Machine-learning estimates, not calculations

Formula & Space group & Case & Method & Result \\
\hline
alpha-aluminum oxide & R-3c, No. 167 & complex of a Mg atom occupying an Al lattice site and Na at an interstitial site ($\mathrm{Mg_{Al}}$–$\mathrm{Na_{i}}$) & surrogate hybrid DFT (HSE06) & pairing energy (neutral defects, positive means attraction) 7.92 eV \\
tetragonal SrTiO3 & I4/mcm & Fe on Ti's site next to Si on Sr's site & ML-hybrid DFT (HSE06) & pairing energy (($\mathrm{Fe_{Ti}}$–$\mathrm{Si_{Sr}}$)$^{3+}$ formed from $\mathrm{Fe_{Ti}}^{+}$ + $\mathrm{Si_{Sr}}^{2+}$, positive means attraction) 0.07 eV \\
rutile germania & P4$_{2}$/mnm, No. 136 & complex of an I atom occupying an O lattice site and a W atom occupying a Ge lattice site ($\mathrm{I_{O}}$–$\mathrm{W_{Ge}}$) & estimated hybrid DFT (HSE06) & pairing energy (($\mathrm{I_{O}}$–$\mathrm{W_{Ge}}$)$^{+}$ formed from $\mathrm{I_{O}}^{+}$ + $\mathrm{W_{Ge}}^{0}$, positive means attraction) 0.45 eV \\
indium(III) phosphide & - & complex of a Ga atom occupying a P lattice site and Co at an interstitial site ($\mathrm{Ga_{P}}$–$\mathrm{Co_{i}}$) & ML-estimated hybrid DFT (HSE06) & pairing energy (neutral defects, positive means attraction) 1.5 eV \\
monoclinic gallium(III) oxide & - & complex of a Mo atom occupying a Ga lattice site and a W atom occupying a Ga lattice site ($\mathrm{Mo_{Ga}}$–$\mathrm{W_{Ga}}$) & estimated hybrid DFT (HSE06) & pairing energy (E$_{F}$ at midgap, positive means attraction) -0.66 eV \\
monoclinic zirconium dioxide & P2$_{1}$/c, No. 14 & complex of a K atom occupying a Zr lattice site and a Ta atom occupying a Zr lattice site ($\mathrm{K_{Zr}}$–$\mathrm{Ta_{Zr}}$) & surrogate hybrid DFT (HSE06) & pairing energy (($\mathrm{K_{Zr}}$–$\mathrm{Ta_{Zr}}$)$^{0}$ formed from $\mathrm{K_{Zr}}^{-}$ + $\mathrm{Ta_{Zr}}^{+}$, positive means attraction) 0.43 eV \\
diamond-cubic Ge & Fd-3m & N on Ge's site next to Te on Ge's site & ML-hybrid DFT (HSE06) & pairing energy (($\mathrm{N_{Ge}}$–$\mathrm{Te_{Ge}}$)$^{+}$ formed from $\mathrm{N_{Ge}}^{-}$ + $\mathrm{Te_{Ge}}^{2+}$, positive means attraction) 1.77 eV \\
zinc telluride & - & complex of a Sb atom occupying a Zn lattice site and a Se atom occupying a Te lattice site ($\mathrm{Sb_{Zn}}$–$\mathrm{Se_{Te}}$) & estimated hybrid DFT (HSE06) & pairing energy (($\mathrm{Sb_{Zn}}$–$\mathrm{Se_{Te}}$)$^{0}$ formed from $\mathrm{Sb_{Zn}}^{0}$ + $\mathrm{Se_{Te}}^{0}$, positive means attraction) 0.34 eV \\
ZrSiO4 & I41/amd & Nb on Si's site next to interstitial Cu & ML-hybrid DFT (HSE06) & pairing energy (neutral defects, positive means attraction) 1.42 eV \\
rhombohedral LAO & - & complex of a Be atom occupying a La lattice site and a Ge atom occupying an Al lattice site ($\mathrm{Be_{La}}$–$\mathrm{Ge_{Al}}$) & ML-estimated hybrid DFT (HSE06) & pairing energy (($\mathrm{Be_{La}}$–$\mathrm{Ge_{Al}}$)$^{2-}$ formed from $\mathrm{Be_{La}}^{2-}$ + $\mathrm{Ge_{Al}}^{0}$, positive means attraction) 0.64 eV \\
gallium(III) arsenide & - & complex of a Ba atom occupying a Ga lattice site and a Mg atom occupying a Ga lattice site ($\mathrm{Ba_{Ga}}$–$\mathrm{Mg_{Ga}}$) & surrogate hybrid DFT (HSE06) & pairing energy (($\mathrm{Ba_{Ga}}$–$\mathrm{Mg_{Ga}}$)$^{+}$ formed from $\mathrm{Ba_{Ga}}^{+}$ + $\mathrm{Mg_{Ga}}^{-}$ + h⁺, positive means attraction) 0.47 eV \\
MgO & Fm-3m & Br on O's site next to interstitial Ni & ML-hybrid DFT (HSE06) & pairing energy (neutral defects, positive means attraction) 0.56 eV \\